{"compound": "orthorhombic CuGd₃O₆", "space_group": "#65", "method": "ML-r²SCAN+U", "volume per atom [Å³/atom]": 13}
{"compound": "Sr2AuNi3Bi4", "space_group": "P-4m2", "method": "ML-r²SCAN+rVV10", "interband ε2 averaged over 800–2500 nm": 31}
{"compound": "Nb3VCo6Ge2", "space_group": "P-42m", "method": "ML-r²SCAN", "energy of the lowest plasmon mode [eV]": 20}
{"compound": "Rb₂TeCl₆(111) on a CuInS₂(110) substrate", "method": "ML-r²SCAN+rVV10 with HSE06 band edges", "conduction band lineup (film measured from the substrate) [eV]": -0.1}
{"compound": "tetragonal PbAgOI", "space_group": "#129", "method": "ML-r²SCAN+rVV10 shifted to the HSE06 gap", "optical absorption edge at 10 μm⁻¹ (direct transitions only) [eV]": 3.3}
{"compound": "C10H9FCuN2O5", "space_group": "C2/m", "method": "ML-r²SCAN+rVV10 shifted to the HSE06 gap", "estimated onset–gap separation (E_onset − E_gap) [eV]": 0.42}
{"compound": "triclinic C₁₈H₁₂O₄Ta₄", "space_group": "#2", "method": "ML-r²SCAN+rVV10 shifted to the HSE06 gap", "constringence": 11}
{"compound": "Ba2Zn6SnSi", "space_group": "C2/m", "method": "ML-r²SCAN", "Im ε_inter at ħω = 3 eV": 15}
{"compound": "tetragonal InCuGeTe₄", "space_group": "#82", "method": "ML-r²SCAN+rVV10 and r²SCAN", "highest polar LO phonon frequency [cm⁻¹]": 226}
{"compound": "cubic ScGe₃", "space_group": "#221", "system": "V_Sc⁰ center, Sc-rich conditions", "method": "ML-r²SCAN", "unrelaxed formation energy E_f [eV]": 2.4}
{"compound": "monoclinic MoCu₁₄Ti₃Sc₇Gd₇", "space_group": "#12", "method": "ML-r²SCAN", "Im ε_inter at ħω = 0.75 eV": 52}
{"compound": "monoclinic Mn₃TiHf₂Se₆O₃", "space_group": "#3", "system": "T = 300 K", "method": "ML-r²SCAN", "four-phonon percentage of the total scattering rate of heat-carrying phonons": 13}
{"compound": "tetragonal InAuPt₂", "space_group": "#123", "method": "ML-r²SCAN", "reflection dip wavelength λ_dip [nm]": 537}
{"compound": "orthorhombic Hf₃GeS", "space_group": "#63", "method": "ML-r²SCAN", "ρλ product along the least favorable axis [×10⁻¹⁶ Ω m²]": 36}
{"compound": "tetragonal Mg₂Ba₆Te₃Se₄S", "space_group": "#82", "method": "ML-r²SCAN+rVV10 and r²SCAN", "highest shear-mode piezoelectric charge coefficient [pC/N]": 8}
{"compound": "tetragonal TaRuNiO₆", "space_group": "#102", "method": "ML-r²SCAN", "volume scaling exponent of the magnetic moment": 0.3}